Estimated by a model fitted to DFT

{"formula": "3C-SiC", "sg": "F-43m", "case": "F on C's site next to interstitial Cu", "xc": "ML-predicted HSE", "remark": "shallow levels aren't counted", "transition level above valence band (+1/0) [eV]": 1.78}